Estimated by a model fitted to DFT

We ran ML-HSE06 on interstitial O next to interstitial O in cubic GaAs and found that its binding energy at E_F = the valence band's top is 0.41 eV.
We ran ML-estimated HSE06 on a complex of an extra C atom between lattice sites and substitutional Al on the In site at nearest-neighbour separation in bixbyite In2O3 and found that its association energy for Al_In(0) + C_i(+2) → Al_In–C_i(+2) is 0.93 eV.
When Sc replacing a Ga atom paired with W at a Ga site in wurtzite GaN is calculated with ML-HSE06, the binding energy for Sc_Ga(0) + W_Ga(+1) → Sc_Ga–W_Ga(+1) is 0.17 eV.
We ran surrogate HSE06 on Ti on Si's site next to interstitial N in silicon and found that its binding energy of the neutral pair is 0.7 eV.
When migration of interstitial Fe in ZnO (P63mc) (wurtzite, charge +3) is calculated with estimated r2SCAN, the migration energy is 0.92 eV.
When F on O's site next to Ga on O's site in monoclinic ZrO2 (P21/c) is calculated with estimated HSE06, the binding energy (positive if they attract) (between neutral defects) is 2.48 eV.
When the As_Ga-Co_i pair in InGaZnO4 (P2/m) (an ordered alloy) is calculated with ML-predicted HSE06 (remark: shallow levels aren't counted), the energy of the +4/+3 transition above the valence band top is 1.24 eV.
When the Se_P-Te_P complex in zinc-blende GaP is calculated with estimated HSE06, the binding energy associated with Se_P(+1) + Te_P(+1) → Se_P–Te_P(+2) is -0.37 eV.
We ran ML-predicted HSE06 on one Mn atom in an interstitial position with the Ti-on-Hf substitution as its nearest neighbour in monoclinic HfO2 and found that its association energy for Ti_Hf(-2) + Mn_i(-1) → Ti_Hf–Mn_i(-3) is 0.03 eV.
We ran ML-predicted HSE06 on Se hopping via vacancies in Al2O3 (R-3c) (corundum, on O's site, paired with a vacancy of O, charge +2) and found that its kinetic barrier to long-range diffusion is 2.76 eV.
When diffusing Ru interstitials, q = +1 in SiGe (F-43m) (ordered zinc-blende) is calculated with surrogate r2SCAN, the migration barrier is 0.89 eV.
When a complex of substitutional Fe on the Al sublattice and Ga substituting for N in wurtzite AlN is calculated with ML-predicted HSE06, the complex binding energy for total charge 0 is 1.31 eV.
When an empty O lattice site adjacent to Sb on the Si sublattice in quartz (SiO2) (P3221) is calculated with ML-predicted HSE06 (remark: shallow levels aren't counted), the transition level above valence band (+1/0) is 4.77 eV.
We ran ML-estimated HSE06 on substitutional Be on the Sr site next to Ta at a site normally held by Sr in tetragonal SrTiO3 and found that its binding energy (positive if they attract) (Be_Sr(0) + Ta_Sr(+1) → Be_Sr–Ta_Sr(+1)) is 0.18 eV.
We ran surrogate HSE06 on Co interstitial [0] in CaF2 (Fm-3m) (fluorite-type) and found that its long-range migration barrier is 1.09 eV.
When O on C's site next to interstitial Ni in 4H-SiC is calculated with ML-HSE06, the binding energy of the complex formed via O_C(+2) + Ni_i(0) → O_C–Ni_i(+2) is 0.56 eV.
When Nb on the La site next to a Zr atom occupying a La site in hexagonal La2O3 (P-3m1) is calculated with estimated HSE06 (remark: shallow levels aren't counted), the +3/+2 ionization level above the VBM is 3.7 eV.
When one Si atom in place of a host Sn atom as a nearest neighbour of Sr occupying one Sn site in alpha-SnO is calculated with ML-predicted HSE06, the binding energy when E_F lies at the valence band's top is 0.22 eV.
We ran estimated HSE06 on the 1NN complex of the P_O substitutional defect with Mg at a site normally held by Zr in ZrSiO4 (I41/amd) and found that its association energy for Mg_Zr(-2) + P_O(+3) → Mg_Zr–P_O(+1) is 3.28 eV.
We ran estimated HSE06 on a single I atom replacing Sb and the Al_Ga substitutional defect on neighbouring sites in zinc-blende GaSb (F-43m) and found that its fixed-charge binding energy (q = +2) is 0.11 eV.
When a single Ag atom replacing Ti immediately neighbouring C occupying one Ti site in rutile TiO2 is calculated with ML-HSE06 (remark: shallow levels aren't counted), the transition level above valence band (+1/0) is 0.46 eV.
When interstitial Hf in the +3 charge state in ZnSe (zinc-blende) is calculated with ML-predicted r2SCAN, the energy barrier for diffusion (excluding formation) is 1.49 eV.
We ran ML-estimated HSE06 on the Mn_Sn-Na_Sn pair in rutile SnO2 (P42/mnm) (remark: shallow levels aren't counted) and found that its transition level above valence band (0/-1) is 1.19 eV.
We ran ML-predicted HSE06 on the Ga_N-O_i complex in β-Si3N4 and found that its E_B (neutral) is 3.14 eV.